Estimates for ideal, clean interfaces

{"formula": "rock-salt niobium nitride (100) deposited on Pt3Ge(112)", "xc": "surrogate r2SCAN+rVV10", "work of separation [J/m²]": 2.45}
{"formula": "Fm-3m Pd(111) on Fdd2 PtF4(100)", "xc": "surrogate r2SCAN+rVV10", "remark": "this method failed a lab check: work of separation", "work of separation [J/m²]": 1.34}
{"formula": "Pm-3m BaNbO3(100) on Im-3m Nb(111)", "xc": "surrogate r2SCAN+rVV10", "work of separation [J/m²]": 2.92}
{"formula": "Im-3m Ra(100) on Fm-3m YSe(100)", "xc": "surrogate r2SCAN+rVV10", "work of separation [J/m²]": 0.54}
{"formula": "YRh2(111) deposited on niobium monoboride (001)", "xc": "surrogate r2SCAN+rVV10", "work of separation [J/m²]": 4.01}
{"formula": "Fd-3m YIr2(100) on Fd-3m LaRh2(100)", "xc": "surrogate r2SCAN+rVV10", "work of separation [J/m²]": 4.48}
{"formula": "calcium chloride (010) deposited on ScNiSb(110)", "xc": "surrogate r2SCAN+rVV10", "work of separation [J/m²]": 1.18}
{"formula": "germanium(100) deposited on potassium selenide (111)", "xc": "surrogate r2SCAN+rVV10", "work of separation [J/m²]": 0.58}
{"formula": "F-43m TmNiSb(100) on F-43m BP(100)", "xc": "surrogate r2SCAN+rVV10", "work of separation [J/m²]": 2.84}
{"formula": "tungsten disilicide (101) deposited on calcium molybdate (101)", "xc": "surrogate r2SCAN+rVV10", "remark": "this method failed a lab check: work of separation", "work of separation [J/m²]": 0.8}
{"formula": "zirconium tritelluride (10-1) deposited on lutetium monosulfide (100)", "xc": "surrogate r2SCAN+rVV10", "work of separation [J/m²]": 1.55}
{"formula": "P63/mmc Ho(0001) on P63/mmc Ti2AlN(0001)", "xc": "surrogate r2SCAN+rVV10", "work of separation [J/m²]": 3.35}